Surrogate-model predictions

- ferroelectric orthorhombic HfO2, nearest-neighbor pair of manganese replacing a hafnium atom and arsenic in place of one oxygen atom: estimated HSE06 binding energy (positive if they attract) (As_O(0) + Mn_Hf(-1) → As_O–Mn_Hf(-1)) 1.36 eV